Machine-learning estimates for known or invented materials.

- Ni6O13PdScW in P-6m2, No. 187: ML-HSE06 estimated E_gap 0.0 eV
- LaZrSbO6 in P4/ncc: ML-r2SCAN effective mass of electrons 0.7 mₑ